Estimates, from a fitted model

Columns: ML-estimated elastic constant c44 [GPa]; ML-estimated thermal conductivity [W/(m K)]; ML-estimated mean atomic volume [Å³ per atom]; ML-estimated modulus of compression [GPa]
Sr3CaTl3F11, 20.5 0.9 17.8 45
AuIO, 8.8 1.3 23 35
DyCoSn5, 32.4 18 23 77
Zn0.94Y0.06O, 38.4 11 12.3 140
AlTe (aluminum monotelluride), 13.5 7.9 29 28
Rh2Pb2O7, 75 4.2 12.0 200
La0.9Sc0.1N, 64 2.6 17.8 120
SiZn2, 53 9 17.4 77